ML-r2SCAN+rVV10 predicts that (H3O)Ag(HSeO4)2 in C2/m, monoclinic has a mh* of 9 mₑ.

ML-r2SCAN meta-GGA predicts that a solid solution of bismuth in palladium at a temperature of 500 K has a free energy change per solute atom on segregation from the bulk to grain boundaries of -0.4 eV.

ML-r2SCAN+U and HSE06 gives Cs7Ca4TlSi4F24 in Immm, orthorhombic a high-frequency dielectric constant of 2.4.

ML-r2SCAN+rVV10 gives a ScPdCuAl(210) slab in F-43m, cubic a γ_surf of 1.9 J m⁻².

ML-r2SCAN meta-GGA predicts that NdTh6Te10Pt in R3m, rhombohedral (remark: 4f levels left out) has a predicted bandgap energy of 0.0 eV.

ML-r2SCAN with hybrid band edges predicts that amorphous Ta0.7La0.3O2.2 on SiGe (remark: a learned potential made the glass; this method failed a lab check) has an electron tunneling barrier of 1.5 eV.

ML-r2SCAN meta-GGA gives a crystalline CrNb/HfO2 stack, with 2 interfacial O atoms per nm² (remark: a learned potential made the glass; this method failed a lab check) an effective work function of the metal on the dielectric of 3.8 eV.

ML-HSE06 hybrid DFT gives CoGa2Se4 in I-4 a predicted bandgap energy of 2.6 eV.

ML-HSE06 hybrid DFT predicts that a S-on-Ge substitution in BeGeAs2 in I-42d, tetragonal (remark: further charges may be stable) has an acceptor ionization energy (1-/0) of 1.2 eV.

ML-HSE06 hybrid DFT predicts that a PdSc7W12O48(010) slab in P1, triclinic (from the bulk band edges) has a valence band maximum below the vacuum level of 9.2 eV.

ML-r2SCAN+rVV10 on a learned potential's paths predicts that Zn migration by the vacancy mechanism in ZnCdTe2 in R3m (charge: 2, path: the easiest) has a migration energy barrier of 1.2 eV.

ML-r2SCAN meta-GGA predicts that LaPt on amorphous HfO2 with 2 O/nm² between them (remark: a learned potential made the glass; this method failed a lab check) has an effective work function of the metal on the dielectric of 3.5 eV.

ML-r2SCAN meta-GGA gives SrSiB2O6 in P1, triclinic (T/K = 300) a lattice thermal conductivity κ_pure of isotopically pure material of 6 W m-1 K-1.

ML-r2SCAN meta-GGA gives Ca2BIr2 in Immm, orthorhombic a G-modulus of 44 GPa.

ML-r2SCAN on a learned potential's paths gives N vacancy diffusion in Mn5N6 in P6_3/mcm, hexagonal (path: the easiest) a migration energy barrier of 1.6 eV.

ML-HSE06 hybrid DFT predicts that ordered Al0.8Ga1.2CoTeO8 in Pnma, orthorhombic has a high-frequency dielectric constant of 4.6.

ML-r2SCAN meta-GGA gives SnAs2O6 in Cc a CBM effective mass of 0.9 mₑ.

ML-r2SCAN meta-GGA predicts that Ni2P on top of CdTe(001) has a γ_int of 0.9 J m⁻².

ML-r2SCAN meta-GGA gives a neutral N vacancy in TiZrN2 in I-43m (N-rich) a ΔEf of 3.2 eV.

ML-r2SCAN meta-GGA gives Ga2Al2SiO8 in C2/m, monoclinic a low-frequency dielectric constant of 9.

ML-r2SCAN meta-GGA predicts that a ZrTi62V2Zn2(001) slab in P2_1/c, monoclinic has a γ_surf of 2.0 J m⁻².

ML-r2SCAN+rVV10 gives PrBi2AuO4 in P4/mmm a G-modulus of 24 GPa.

ML-r2SCAN+rVV10 with HSE06 band edges predicts that Au(110) on a Li3N(10-10) substrate (remark: this method failed a lab check) has an electron injection barrier of 1.0 eV.

ML-HSE06 with spin–orbit coupling gives the InAlP (In content 37.5%)/Ge heterojunction, strained to GaAs (001) (remark: this method failed a lab check) a valence-band edge of the first layer above that of the second layer of -1.4 eV.

ML-r2SCAN+rVV10 gives Cs2LiNbSe4 in Fddd, orthorhombic a mh* of 1.9 mₑ.

ML-r2SCAN+rVV10 gives LaGe3As5 in Pnma, orthorhombic a formation energy per atom of -0.4 eV per atom.

ML-r2SCAN meta-GGA predicts that Sm3Si2O6Cl5 in P3 (at 300 K) has a lattice thermal conductivity κ_pure of isotopically pure material of 1.2 W m-1 K-1.

ML-r2SCAN meta-GGA predicts that CsHoZnTe3 in Cmcm has a formation energy per atom of -1.3 eV per atom.

ML-r2SCAN+rVV10 with HSE06 band edges predicts that a Se-on-P substitution in BaMn2AsP in I4mm, tetragonal (at the allowed chemical potentials that minimize its formation energy) (remark: further charges may be stable) has a formation energy (EF = Eg/2) of 0.7 eV.

ML-r2SCAN with HSE06 band edges gives N on O's site in ThGeO4 in I41/amd (remark: further charges may be stable) an acceptor ionization energy (1-/0) of 2.5 eV.

ML-DD-RSH-CAM gives an As vacancy in ordered MgCdGeAs1.5P2.5 in C222_1, orthorhombic (remark: further charges may be stable) an acceptor ionization energy (1-/0) of 0.7 eV.

ML-r2SCAN meta-GGA predicts that Sc2CuPd4Si in R-3m, rhombohedral has a formation energy per atom of -0.7 eV per atom.